Estimated by a model fitted to DFT

Pnma nickel monosilicide (111)/Pnma Pt3Ge2(100) stack / ML-estimated r2SCAN+rVV10 / work of interfacial separation 3.5 J/m^2
P21/m ZrSe3(001) on F-43m BeSe(100) / ML-estimated r2SCAN+rVV10 / work of interfacial separation 0.3 J/m^2
I4/mcm Ir3Si(101)/I4/mcm pentavanadium trisilicide (101) stack / ML-estimated r2SCAN+rVV10 / work of interfacial separation 5 J/m^2
lead(111) bonded to ruthenium dioxide (110) / ML-estimated r2SCAN+rVV10 (remark: this method has passed no lab check, and failed one on pairs that react) / work of separation (WoS) 1.4 J/m^2
Fm-3m chromium nitride (100)/P6_3/mmc MgMoN2(10-12) stack / ML-estimated r2SCAN+rVV10 / work of interfacial separation 2 J/m^2
P-31c Ti3O(0001)/R-3c indium fluoride (0001) stack / ML-estimated r2SCAN+rVV10 (remark: this method failed a lab check: work of separation) / work of interfacial separation 5.1 J/m^2
I4/mmm HfH2(112) on P-3m1 Co2AlSi2(0001) / ML-estimated r2SCAN+rVV10 / work of interfacial separation 2.6 J/m^2
iron(110) bonded to B-ended aluminum diboride (0001) / ML-estimated r2SCAN+rVV10 (remark: this method has passed no lab check, and failed one on pairs that react) / work of separation (WoS) 4.4 J/m^2
Pm-3m VTc(110)/R-3m barium hexafluorotitanate (11-20) stack / ML-estimated r2SCAN+rVV10 (remark: this method failed a lab check: work of separation) / work of interfacial separation 0.7 J/m^2
Fm-3m rhodium(111)/R-3m PdCoO2(01-12) stack / ML-estimated r2SCAN+rVV10 / work of interfacial separation 2.7 J/m^2
P63mc AlN(0001)A on P21/c Ba2TiO4(010) / ML-estimated r2SCAN+rVV10 / work of interfacial separation 1.5 J/m^2
P6_3/mmc titanium(0001)/Fd-3m PrMg2(110) stack / ML-estimated r2SCAN+rVV10 / work of interfacial separation 2.7 J/m^2
Fm-3m calcium(111)/P4_2/mnm magnesium fluoride (101) stack / ML-estimated r2SCAN+rVV10 (remark: this method failed a lab check: work of separation) / work of interfacial separation 0.7 J/m^2
C2/m tantalum diantimonide (10-1)/Fm-3m silver(100) stack / ML-estimated r2SCAN+rVV10 / work of interfacial separation 1.4 J/m^2
R-3m PdCoO2(01-15) on Pm-3m ZrIr3(111) / ML-estimated r2SCAN+rVV10 / work of interfacial separation 3 J/m^2
Pm-3m LiTl(111)/Fm-3m cobalt disilicide (111) stack / ML-estimated r2SCAN+rVV10 / work of interfacial separation 1.8 J/m^2
I4mm BST50(100) [perovskite (110)]/P-4m2 AlInP2(100) [zincblende (110)] stack / ML-estimated r2SCAN+rVV10 / work of interfacial separation 1.7 J/m^2
Fm-3m Ag(100) on P2/c LuTaO4(010) / ML-estimated r2SCAN+rVV10 (remark: this method failed a lab check: work of separation) / work of interfacial separation 0.6 J/m^2
P63/mmc Re(10-11) on Pm-3m HfIr3(110) / ML-estimated r2SCAN+rVV10 / work of interfacial separation 6.1 J/m^2
P6_3/mcm Y5Ge3(0001)/R-3m PdCoO2(0001) stack / ML-estimated r2SCAN+rVV10 / work of interfacial separation 4.8 J/m^2
Fm-3m copper(111)/Pnma palladium monogermanide (101) stack / ML-estimated r2SCAN+rVV10 / work of interfacial separation 2.8 J/m^2
P6_3/mmc Pt2Si3(0001)/Pm-3m LaPb3(111) stack / ML-estimated r2SCAN+rVV10 / work of interfacial separation 1.7 J/m^2
P6_3/mmc technetium(10-11)/C2/c Al2Ge2O7(11-1) stack / ML-estimated r2SCAN+rVV10 (remark: this method failed a lab check: work of separation) / work of interfacial separation 1.2 J/m^2
Be(0001) on Hf-ended SrHfO3(101) (orthorhombic perovskite structure) / ML-estimated r2SCAN+rVV10 (remark: this method failed a lab check: a work of adhesion's change between two substrates) / work of separation (WoS) 1.3 J/m^2
I-42m Cu2CdGeTe4(001)/Fm-3m lead sulfide (110) stack / ML-estimated r2SCAN+rVV10 / work of interfacial separation 0.7 J/m^2
Pm-3m ZrRu(100)/Pbam calcium orthostannate (010) stack / ML-estimated r2SCAN+rVV10 (remark: this method failed a lab check: work of separation) / work of interfacial separation 4.1 J/m^2
Fm-3m lanthanum monoselenide (100)/Fm-3m magnesium oxide (100) stack / ML-estimated r2SCAN+rVV10 (remark: this method failed a lab check: work of separation) / work of interfacial separation 0.5 J/m^2
I4/mmm strontium orthotitanate (001)/Fd-3m zinc rhodium oxide (100) stack / ML-estimated r2SCAN+rVV10 / work of interfacial separation 1.4 J/m^2
P4/mmm FePd(001) on Pm-3m ZrRh3(110) / ML-estimated r2SCAN+rVV10 / work of interfacial separation 5 J/m^2
P6_3/mmc copper(II) sulfide (0001)/P-3m1 tin disulfide (0001) stack / ML-estimated r2SCAN+rVV10 (remark: this method failed a lab check: work of separation) / work of interfacial separation 1.1 J/m^2
Pm-3m MgAu(111)/I4/m digallium pentatelluride (100) stack / ML-estimated r2SCAN+rVV10 (remark: this method failed a lab check: work of separation) / work of interfacial separation 1 J/m^2
I41/amd YPO4(110) on C2/c LaNbO4(010) / ML-estimated r2SCAN+rVV10 / work of interfacial separation 1 J/m^2